a-Si<sub>0.52</sub>Ti<sub>0.48</sub>O<sub>x</sub> was studied in ML-r2SCAN+rVV10 (remark: a learned potential made the glass), where its energy of formation equals -3.09 eV per atom.

A single selenium impurity atom in Ru [Pm-3n, cubic] was studied in ML-r²SCAN, where its heat of solution ΔH<sub>sol</sub> from the pure element equals 1.56 eV.